Estimates for ideal, clean interfaces

{"formula": "P63/mmc Er(10-10) on Pm-3m ScAl3(100)", "xc": "estimated r2SCAN+rVV10", "work of interfacial separation [J/m^2]": 2.63}
{"formula": "SrZnF4(001) covered by TlBr(110)", "xc": "estimated r2SCAN+rVV10", "work of interfacial separation [J/m^2]": 0.46}
{"formula": "NbB2(10-11) covered by SrSn(001)", "xc": "estimated r2SCAN+rVV10", "work of interfacial separation [J/m^2]": 1.43}
{"formula": "Mo(110) covered by ZrB2(0001)", "xc": "estimated r2SCAN+rVV10", "work of interfacial separation [J/m^2]": 5.81}
{"formula": "δ-NbN(100) covered by Ta4N5(001)", "xc": "estimated r2SCAN+rVV10", "work of interfacial separation [J/m^2]": 2.83}
{"formula": "β-silicon nitride-structured Si3N4(10−10)/Ir(111) interface", "xc": "estimated r2SCAN+rVV10", "remark": "this method failed its lab check", "work of separation (WoS) [J/m^2]": 2.42}
{"formula": "MoO2(−101)/NiAl(110) interface", "xc": "estimated r2SCAN+rVV10", "remark": "this method has passed no lab check, and failed one on pairs that react", "work of separation (WoS) [J/m^2]": 1.79}
{"formula": "Fm-3m PtIn2(111) on R32 Ni3S2(21-31)", "xc": "estimated r2SCAN+rVV10", "work of interfacial separation [J/m^2]": 1.06}
{"formula": "BeO(11−20)/CuAu(101) interface", "xc": "estimated r2SCAN+rVV10", "remark": "this method failed a lab check: a work of adhesion's change between two substrates", "work of separation (WoS) [J/m^2]": 0.65}
{"formula": "P6/mmm SrAg5(10-10) on Im-3m Nb(100)", "xc": "estimated r2SCAN+rVV10", "work of interfacial separation [J/m^2]": 2.72}
{"formula": "HfS3(001) covered by VH2(110)", "xc": "estimated r2SCAN+rVV10", "remark": "this method failed a lab check: work of separation", "work of interfacial separation [J/m^2]": 1.21}
{"formula": "PtO2(010) covered by PtSn2(111)", "xc": "estimated r2SCAN+rVV10", "remark": "this method failed a lab check: work of separation", "work of interfacial separation [J/m^2]": 2.33}
{"formula": "Ti(10-11) covered by TiSi2(021) [Cmcm]", "xc": "estimated r2SCAN+rVV10", "work of interfacial separation [J/m^2]": 4.18}
{"formula": "Imm2 Cu2SnTe3(010) on R-3m PtCoO2(01-12)", "xc": "estimated r2SCAN+rVV10", "work of interfacial separation [J/m^2]": 1.21}
{"formula": "tetragonal ZrO2(100) covered by TiNiSn(110)", "xc": "estimated r2SCAN+rVV10", "work of interfacial separation [J/m^2]": 1.74}
{"formula": "P63/mmc Ti2GaN(0001) on I-43m Pd16S7(110)", "xc": "estimated r2SCAN+rVV10", "work of interfacial separation [J/m^2]": 4.74}
{"formula": "MgF2(100)/Mg(0001) interface", "xc": "estimated r2SCAN+rVV10", "remark": "this method failed a lab check: a work of adhesion's change between two substrates", "work of separation (WoS) [J/m^2]": 0.3}
{"formula": "AlGaN2(010) [wurtzite (10-10)] covered by Cu(111)", "xc": "estimated r2SCAN+rVV10", "remark": "this method failed a lab check: work of separation", "work of interfacial separation [J/m^2]": 2.01}
{"formula": "LaNi2(111) covered by In(001)", "xc": "estimated r2SCAN+rVV10", "work of interfacial separation [J/m^2]": 2.2}
{"formula": "CaCO3(10−14)/Y(0001) interface", "xc": "estimated r2SCAN+rVV10", "remark": "this method failed a lab check: a work of adhesion's change between two substrates", "work of separation (WoS) [J/m^2]": 1}
{"formula": "BaGeO3(001) covered by BaNbO3(100)", "xc": "estimated r2SCAN+rVV10", "remark": "this method failed a lab check: work of separation", "work of interfacial separation [J/m^2]": 1.22}
{"formula": "Immm CsS(010) on R-3 ZnTiO3(0001)", "xc": "estimated r2SCAN+rVV10", "work of interfacial separation [J/m^2]": 0.85}
{"formula": "Pt2Si(100) covered by Ho(10-10)", "xc": "estimated r2SCAN+rVV10", "work of interfacial separation [J/m^2]": 3.98}
{"formula": "HfW2(111) covered by YMg(100)", "xc": "estimated r2SCAN+rVV10", "work of interfacial separation [J/m^2]": 3.38}